Task: estimate the ML-r2SCAN meta-GGA result for Mg3Y (space group P6_3/mmc).
Answer: bulk modulus B 42.0 GPa

Q: What does ML-r2SCAN meta-GGA give for a (20-1)-oriented surface of NaKRbH3 (space group P2_1/m)?
A: The surface energy γ is 0.23 J m⁻².

Q: What does ML-r2SCAN meta-GGA give for a (001)-oriented surface of In2Ti6N (space group P4/mmm)?
A: The surface energy γ is 1.67 J m⁻².

Q: What does ML-HSE06+D3 give for SiP4S8 (space group C2)?
A: The estimated energy band gap is 2.55 eV.

Task: estimate the ML-r2SCAN+rVV10 result for bilayer ZrTe2 (remark: this method failed a lab check).
Answer: energy per unit area required to separate the layers 0.323 J m⁻²

Task: estimate the ML-r2SCAN with HSE06 band edges result for a F dopant on an O site in WLu2O6 (space group P2/c) (under the most favorable growth conditions for the defect) (remark: further charges may be stable).
Answer: midgap formation energy -0.76 eV

Q: What does ML-r2SCAN meta-GGA give for an OsB2 contact to 6H-SiC(000-1)?
A: The interface energy E_int is 1.92 J m⁻².

Task: estimate the ML model of a dielectric-dependent hybrid with spin–orbit coupling result for KNbO3/CaZrO3 on SrTiO3(001) (remark: this method failed a lab check).
Answer: conduction band offset ΔEc (positive if lower in KNbO3) 2.98 eV

Q: What does ML-HSE06 with spin–orbit coupling give for the AlAs1−xSbx (x = 0.875)/In0.4375Al0.4375Ga0.125As heterojunction grown on AlAs0.25Sb0.75(001) (remark: this method failed a lab check)?
A: The valence band offset ΔEv (positive if lower in In0.4375Al0.4375Ga0.125As) is 0.28 eV.

Task: estimate the ML-r2SCAN+rVV10 result for the (211) surface of SnS2 (space group I4/mcm).
Answer: surface energy γ 0.29 J m⁻²

Task: estimate the ML-r2SCAN meta-GGA result for BiAlCa6NO (space group P-1).
Answer: high-frequency dielectric constant ε∞ 11.4

Q: What does ML-r2SCAN meta-GGA give for a (101)-oriented surface of AlAgNi6 (space group P4/mmm)?
A: The WF is 4.42 eV.

Q: What does ML-r2SCAN meta-GGA give for Zn2GeS4 (space group I-42m)?
A: The static dielectric constant ε0 is 8.4.

Q: What does ML-r2SCAN+rVV10 give for glassy SiSrAlON (22.2 at.% Si, 13.3 at.% Sr, 7.3 at.% Al, 34.3 at.% O and 22.9 at.% N) (remark: a learned potential made the glass)?
A: The E is 101 GPa.

Task: estimate the ML-r2SCAN+rVV10 result for glassy Se-Ge-Sb (14 at.% Ge and 3 at.% Sb, balance Se) (remark: a learned potential made the glass).
Answer: dens. 4.27 g/cm3

Q: What does ML-r2SCAN meta-GGA give for Hg9Ca2Ge (space group P4/mmm)?
A: The formation energy is -0.25 eV per atom.